Machine-learning estimates, not calculations

Within ML-estimated HSE, Ge on Si's site next to Pd on Si's site in 3C-SiC in F-43m (remark: shallow levels aren't counted) is found to have a charge-state transition level (−/2−) referenced to the VBM of 2.04 eV.
The tungsten–titanium complex (W_Hf–Ti_Hf) in monoclinic hafnium dioxide in No. 14 was studied in surrogate HSE (remark: shallow levels aren't counted), where its charge-state transition level (−/2−) referenced to the VBM equals 5.08 eV.
Within estimated HSE, the sulfur–hafnium complex (S_O–Hf_Si) in alpha-quartz silicon dioxide (remark: shallow levels aren't counted) is found to have a charge-state transition level (2+/+) referenced to the VBM of 1.23 eV.
Within estimated HSE, the gallium–fluorine complex (Ga_i–F_N) in alpha-gallium(III) nitride (remark: shallow levels aren't counted) is found to have a charge-state transition level (5+/3+) referenced to the VBM of 0.61 eV.
La on Ge's site next to N on O's site in rutile GeO2 in P42/mnm was studied in estimated HSE (remark: shallow levels aren't counted), where its charge-state transition level (4+/2+) referenced to the VBM equals 0.7 eV.
Within ML-predicted HSE, Be on Hf's site next to Na on Hf's site in HfZrO4 in Pc (an ordered alloy) (remark: shallow levels aren't counted) is found to have a charge-state transition level (−/2−) referenced to the VBM of 1.61 eV.
The cobalt–indium complex (Co_i–In_Zr) in monoclinic zirconium oxide was studied in surrogate HSE (remark: shallow levels aren't counted), where its charge-state transition level (0/−) referenced to the VBM equals 4.14 eV.
The carbon–carbon complex (C_i–C_Si) in β-silicon nitride in No. 176 was studied in ML-predicted HSE (remark: shallow levels aren't counted), where its charge-state transition level (−/2−) referenced to the VBM equals 3.8 eV.
The germanium–cadmium complex (Ge_Ga–Cd_Ga) in monoclinic gallia was studied in estimated HSE (remark: shallow levels aren't counted), where its charge-state transition level (+/0) referenced to the VBM equals 0.59 eV.
Within surrogate HSE, the nitrogen–calcium complex (N_O–Ca_In) in cubic indium sesquioxide (remark: shallow levels aren't counted) is found to have a charge-state transition level (2+/+) referenced to the VBM of 1.76 eV.
The yttrium–tin complex (Y_Al–Sn_Al) in sapphire (aluminium oxide) was studied in surrogate HSE (remark: shallow levels aren't counted), where its charge-state transition level (−/2−) referenced to the VBM equals 8.04 eV.
Within estimated HSE, Zr on Ti's site next to interstitial Cr in rutile TiO2 in P42/mnm (remark: shallow levels aren't counted) is found to have a charge-state transition level (3+/2+) referenced to the VBM of 1.64 eV.
Within ML-HSE, vanadium in an interstitial position paired with a zinc substitutional on aluminum in wurtzite aluminum nitride (remark: shallow levels aren't counted) is found to have a charge-state transition level (+/0) referenced to the VBM of 3.36 eV.